Machine-learning estimates, not calculations

rhombohedral LaAlO3 (R-3c), S on O's site next to Sr on Al's site by ML-predicted HSE06 → binding energy of the complex (isolated defects minus complex) for S$_{\mathrm{O}}^{+2}$ + Sr$_{\mathrm{Al}}^{-1}$ ⇌ (S$_{\mathrm{O}}$-Sr$_{\mathrm{Al}}$)$^{+1}$ 1.12 eV
rutile O$_2$Sn, pair made of substitutional calcium on the tin site and substitutional gallium on the tin site by ML-estimated HSE06 → binding energy of the complex (isolated defects minus complex) for Ca$_{\mathrm{Sn}}^{-2}$ + Ga$_{\mathrm{Sn}}^{-1}$ ⇌ (Ca$_{\mathrm{Sn}}$-Ga$_{\mathrm{Sn}}$)$^{-3}$ -0.7 eV
baddeleyite-type HfO$_2$, pair made of substitutional molybdenum on the hafnium site and a potassium interstitial by surrogate HSE06 → binding energy of the complex (isolated defects minus complex) for Mo$_{\mathrm{Hf}}^{0}$ + K$_{\mathrm{i}}^{+1}$ ⇌ (Mo$_{\mathrm{Hf}}$-K$_{\mathrm{i}}$)$^{+1}$ 0.16 eV
4H-CSi (P6$_3$mc), pair made of substitutional sodium on the carbon site and substitutional ruthenium on the carbon site by ML-predicted HSE06 → binding energy of the complex (isolated defects minus complex) for Na$_{\mathrm{C}}^{-1}$ + Ru$_{\mathrm{C}}^{+2}$ ⇌ (Na$_{\mathrm{C}}$-Ru$_{\mathrm{C}}$)$^{+1}$ 2.49 eV
HfSiO4 (I41/amd), Ti on Hf's site next to W on Si's site by surrogate HSE06 (remark: shallow levels aren't counted) → E$_c$ − ε(-2/-3) 0.55 eV
Ge, pair made of substitutional palladium and substitutional tin by ML-predicted HSE06 → binding energy of the complex (isolated defects minus complex) for Fermi energy at the valence band edge 0.16 eV
romarchite (OSn), pair made of substitutional potassium on the tin site and a copper interstitial by ML-predicted HSE06 → binding energy of the complex (isolated defects minus complex) for neutral defects 0.97 eV
alpha-Al$_2$O$_3$, pair made of substitutional iron on the aluminum site and substitutional yttrium on the aluminum site by ML-HSE06 → binding energy of the complex (isolated defects minus complex) for Fermi energy at mid-gap 0.17 eV
sinoite (N$_2$OSi$_2$), pair made of substitutional iodine on the oxygen site and substitutional titanium on the silicon site by ML-HSE06 → binding energy of the complex (isolated defects minus complex) for I$_{\mathrm{O}}^{+2}$ + Ti$_{\mathrm{Si}}^{0}$ ⇌ (I$_{\mathrm{O}}$-Ti$_{\mathrm{Si}}$)$^{+2}$ 1.02 eV
monoclinic O$_2$Zr (P2$_1$/c), pair made of substitutional gallium on the zirconium site and a copper interstitial by ML-predicted HSE06 → binding energy of the complex (isolated defects minus complex) for Ga$_{\mathrm{Zr}}^{-1}$ + Cu$_{\mathrm{i}}^{-1}$ ⇌ (Ga$_{\mathrm{Zr}}$-Cu$_{\mathrm{i}}$)$^{-2}$ 0.56 eV
AsGa, pair made of substitutional yttrium on the gallium site and a lithium interstitial by ML-estimated HSE06 → binding energy of the complex (isolated defects minus complex) for Y$_{\mathrm{Ga}}^{0}$ + Li$_{\mathrm{i}}^{+1}$ ⇌ (Y$_{\mathrm{Ga}}$-Li$_{\mathrm{i}}$)$^{+1}$ 0.1 eV
wurtzite GaN (P63mc), Y on Ga's site next to Zn on Ga's site by surrogate HSE06 (remark: shallow levels aren't counted) → E$_c$ − ε(0/-1) 2.8 eV
zinc-blende InP (F-43m), Ag on In's site next to interstitial N by ML-estimated HSE06 (remark: shallow levels aren't counted) → ε(0/-1) − E$_v$ 0.36 eV
AlN, pair made of substitutional zinc on the aluminum site and a nitrogen self-interstitial by surrogate HSE06 (remark: shallow levels aren't counted) → ε(-2/-4) − E$_v$ 5.42 eV
Cu$_2$O (Pn-3m), chromium diffusing interstitially, cuprite, 3+ charge state by ML-estimated r2SCAN → migration barrier 0.77 eV
HfO$_4$Zr (Pc), pair made of substitutional strontium on the hafnium site and substitutional zinc on the hafnium site, chemically ordered alloy by surrogate HSE06 → binding energy of the complex (isolated defects minus complex) for Sr$_{\mathrm{Hf}}^{-2}$ + Zn$_{\mathrm{Hf}}^{-2}$ ⇌ (Sr$_{\mathrm{Hf}}$-Zn$_{\mathrm{Hf}}$)$^{-4}$ -0.34 eV
CdTe (F-43m), C migration by the vacancy mechanism, zinc-blende, on Te's site, paired with a vacancy of Te, charge -2 by ML-r2SCAN → migration barrier 1.91 eV
Si, pair made of substitutional palladium and a nickel interstitial by estimated HSE06 (remark: shallow levels aren't counted) → ε(0/-1) − E$_v$ 0.83 eV
bixbyite O$_3$Y$_2$, pair made of substitutional nitrogen on the oxygen site and substitutional zinc on the yttrium site by ML-predicted HSE06 → binding energy of the complex (isolated defects minus complex) for N$_{\mathrm{O}}^{+4}$ + Zn$_{\mathrm{Y}}^{+1}$ ⇌ (N$_{\mathrm{O}}$-Zn$_{\mathrm{Y}}$)$^{+5}$ 1.51 eV
bixbyite In$_2$O$_3$ (Ia-3), pair made of substitutional potassium on the indium site and substitutional tin on the indium site by ML-predicted HSE06 (remark: shallow levels aren't counted) → ε(0/-1) − E$_v$ 0.77 eV
ceria (CeO$_2$), pair made of substitutional carbon on the cerium site and substitutional yttrium on the cerium site by ML-predicted HSE06 (remark: shallow levels aren't counted) → ε(0/-1) − E$_v$ 1.09 eV
beta-Ga2O3 (C2/m), interstitial Cu next to interstitial O by estimated HSE06 (remark: shallow levels aren't counted) → E$_c$ − ε(+3/+2) 3.53 eV
2H-MoS2 (P63/mmc), Li on Mo's site next to interstitial N by ML-HSE06 → binding energy of the complex (isolated defects minus complex) for Li$_{\mathrm{Mo}}^{-1}$ + N$_{\mathrm{i}}^{+1}$ ⇌ (Li$_{\mathrm{Mo}}$-N$_{\mathrm{i}}$)$^{0}$ 1.93 eV
OZn, pair made of a missing zinc atom and a cobalt interstitial by surrogate HSE06 (remark: shallow levels aren't counted) → ε(+2/+1) − E$_v$ 0.08 eV